Output of a DFT surrogate for materials that may not exist (not first-principles results):

Sr$_{4}$La$_{9}$B$_{2}$As$_{3}$O$_{28}$ (space group Cmcm, orthorhombic) by ML-DFT (r2SCAN) -> formation enthalpy -3.05 eV/atom